## cubic Ta6CoNi (Pm-3, cubic)
ML-r²SCAN results
v_m: 2.9 km/s

## Cu2MgCr4S8 (R-3m)
ML-r²SCAN results
average phonon frequency: 239 1/cm

## rhombohedral Na3SrGa3Cl8 (R-3m, rhombohedral)
ML-r2SCAN+rVV10 results
density of states effective mass of holes: 3.6 m₀

## monoclinic Ba2Cu2S3 (C2/m, monoclinic), Ag_i
ML-r2SCAN+rVV10, against HSE06's band edges results
depth of the defect's deepest level from the nearer band edge: 0.32 eV

## monoclinic BaSr2Al3Ga18 (Pm, monoclinic)
ML-r²SCAN results
optical reflectivity R at 550 nm: 70 %

## hexagonal Cu6Ag2Ge3Te3Pd6 (P-6m2, hexagonal)
ML-GGA-PBEsol results
net magnetic moment μ: 0.00 μB per atom

## Fm-3m Al(110) on I-42d AgAlSe2(101)
ML-r2SCAN+rVV10 results
shortest nearest-neighbour distance across the interface: 2.5 Å

## monoclinic Ca4NiO5 (C2/m, monoclinic)
ML-r2SCAN+U results
widest phononic band gap: 0 1/cm

## hexagonal YSrO3 (P6_3cm, hexagonal), 300 K
ML-r2SCAN+U results
median τ_ph (heat carriers): 11 ps

## tetragonal MgRu2Sb2 (I4/mmm, tetragonal)
ML-r²SCAN results
C44: 11 GPa

## orthorhombic Ba8Al3GaSb4Te20 (Cmc2_1, orthorhombic)
ML-r2SCAN+rVV10 and r2SCAN results
maximum thickness-shear-mode (TSM) coupling coefficient k²: 2 %

## rhombohedral Na4Ce3YS8 (R-3m, rhombohedral)
ML-r2SCAN shifted to the HSE06 gap results
photon energy at which the direct absorption coefficient reaches 10 μm⁻¹: 5.0 eV

## NiRh3Co12 (P4/mmm)
ML-r²SCAN results
cell volume per atom: 11 A^3/atom

## CrV (I41md)
ML-r²SCAN results
specific heat capacity at constant volume c_V (T = 298 K): 0.44 J g⁻¹ K⁻¹

## tetragonal InCu4P2 (P4_2/mnm, tetragonal)
ML-r²SCAN results
electrical resistivity times electron mean free path (ρ·λ) for transport along the best axis: 15 ×10⁻¹⁶ Ω m²

## tetragonal Ac4CdGe9Se5 (P-4m2, tetragonal)
ML-r2SCAN+rVV10 results
estimated band gap in the presence of spin-orbit coupling: 0.0 eV

## orthorhombic Al2GeO5 (Cmc2_1, orthorhombic), (190) surface plane, from the bulk band edges
ML-r²SCAN results
electron affinity χ: 3.4 eV

## trigonal CaMg2N2(0001) on a tetragonal CuGaS2(101) substrate
ML-r2SCAN+rVV10 results
interfacial dipole energy: -1.8 eV

## VB(101) (CrB type) with a Ga(010) overlayer
ML-r2SCAN+rVV10 results
vertical distance across the interface: 1.5 Å

## trigonal TlCdCrF6 (P-31c, trigonal)
ML-r2SCAN+U shifted to the HSE06 gap results
photon energy at which the direct absorption coefficient reaches 10 μm⁻¹: 6.2 eV

## C14H15Cl2O3Zn (P-1)
ML-r²SCAN results
r2SCAN gap without SOC: 2.8 eV

## rhombohedral Fr3Er2Br9 (R-3c, rhombohedral), 300 K
ML-r2SCAN+rVV10 results
heat-capacity-weighted anharmonic linewidth-to-frequency ratio in percent: 5.7

## MnGa2Se4 (I41/amd)
ML-r2SCAN and r2SCAN+rVV10 results
refractive index: 2.6

## orthorhombic CaZn2WN4 (Pmn2_1, orthorhombic), 300 K
ML-r²SCAN results
C_V per unit volume: 2.4 MJ/(m³ K)

## orthorhombic LaSi2 (Cmmm, orthorhombic)
ML-r²SCAN results
energy of the lowest-lying plasmon: 14 eV

## monoclinic Ca4V4CuNiO16 (C2/m, monoclinic), 300 K
ML-r²SCAN results
wave-like tunneling share of κ_L in percent: 27

## tetragonal Fr14CrW7I2Br42 (P-4, tetragonal)
ML-r2SCAN+U+rVV10 and HSE06 results
reflectance R (hν < E_g): 0.10

## tetragonal CaRhPdSn2 (P4/nmm, tetragonal)
ML-r²SCAN results
interband imaginary permittivity ε″ at 0.5 eV: 64

## RhSb3S6 (P-1)
ML-HSE results
estimated minimum direct energy gap: 1.6 eV

## Pd4Au3Sb (I4/mmm)
ML-r²SCAN results
remark: probably metallic, and in good metals electrons carry most of the heat
minimum lattice thermal conductivity: 0.57 W m⁻¹ K⁻¹

## CsSb(PO4)2 (P-3), interstitial H, in the growth that favours it most
ML-r2SCAN with HSE06 band edges results
remark: further charges may be stable
formation energy at the VBM for charge state 0: 1.9 eV

## CrTi3S6 (R-3)
ML-r²SCAN results
optical reflectivity R at 633 nm: 34 %